Surrogate-model predictions

Crystal, Functional, Remark, Result
rock-salt potassium iodide (110) on an orthorhombic Ba2ZnAs2(010) substrate, surrogate r²SCAN+rVV10, -, ideal work of separation (W_sep) 0.43 J/m²
yttrium(0001) on TaN-ended ε-TaN-type tantalum nitride (0001), surrogate r²SCAN+rVV10, "this method has passed no lab check, and failed one on pairs that react", separation work 4.23 J/m²
cubic lanthanum monotelluride (100) on a rock-salt thulium nitride (100) substrate, surrogate r²SCAN+rVV10, this method failed a lab check: work of separation, ideal work of separation (W_sep) 1.24 J/m²
I4/mcm TiSb2(101) on F-43m ZnS(100), surrogate r²SCAN+rVV10, this method failed a lab check: work of separation, ideal work of separation (W_sep) 0.87 J/m²